MnSe (Pmma, #51)
functional: ML-r2SCAN+rVV10, quasi-harmonic to first order
mean linear thermal expansion at 300 K by r2SCAN: 8.4 10⁻⁶/K

P$_{3}$HfAs$_{4}$ (Pm-3m, #221)
functional: ML-DFT-r2SCAN
mean linear thermal expansion at 300 K: 14.2 ppm/K

BaPdIn (C2/m, #12)
functional: ML-DFT-r2SCAN
mean linear thermal expansion at 300 K: 17.6 ppm/K

LaFeSb$_{2}$ (P4/nmm, #129)
functional: ML-DFT-r2SCAN
mean linear thermal expansion at 300 K: 13.7 ppm/K

CdSnO$_{3}$ (R3c, #161)
functional: ML-r2SCAN, quasi-harmonic to first order
mean linear thermal expansion at 300 K by r2SCAN: 6.6 10⁻⁶/K

LaHf$_{4}$Sn$_{2}$C$_{8}$ (P6$_{3}$/mmc, #194)
functional: ML-r2SCAN, quasi-harmonic to first order
mean linear thermal expansion at 300 K by r2SCAN: 6.5 10⁻⁶/K

H18C23S2Br2O5 (Pmm2)
functional: ML-r2SCAN, quasi-harmonic to first order
mean linear thermal expansion at 300 K by r2SCAN: 21.1 10⁻⁶/K

PtGa (Pnma)
functional: ML-r2SCAN, quasi-harmonic to first order
mean linear thermal expansion at 300 K by r2SCAN: 11.7 10⁻⁶/K

K$_{20}$Ag$_{4}$Se$_{3}$SO$_{8}$ (P4/mmm, #123)
functional: ML-DFT-r2SCAN
mean linear thermal expansion at 300 K: 24.2 ppm/K

In$_{3}$AsSe$_{6}$ (Pm, #6)
functional: ML-r2SCAN+rVV10
mean linear thermal expansion at 300 K: 12.4 ppm/K

Hf$_{4}$P$_{2}$CN (P-3m1, #164)
functional: ML-r2SCAN, quasi-harmonic to first order
mean linear thermal expansion at 300 K by r2SCAN: 6.9 10⁻⁶/K

BaSr2Ca3O8 (C2)
functional: ML-DFT-r2SCAN
mean linear thermal expansion at 300 K: 14.0 ppm/K

Pt$_{2}$Al (Pnma, #62)
functional: ML-r2SCAN, quasi-harmonic to first order
mean linear thermal expansion at 300 K by r2SCAN: 9.9 10⁻⁶/K

SrGe4 (P21212)
functional: ML-r2SCAN, quasi-harmonic to first order
mean linear thermal expansion at 300 K by r2SCAN: 15.3 10⁻⁶/K

Y$_{4}$NiIn$_{3}$ (P4/mmm, #123)
functional: ML-r2SCAN, quasi-harmonic to first order
mean linear thermal expansion at 300 K by r2SCAN: 13.5 10⁻⁶/K

Mn7As4Al5 (P4mm)
functional: ML-r2SCAN, quasi-harmonic to first order
mean linear thermal expansion at 300 K by r2SCAN: 16.4 10⁻⁶/K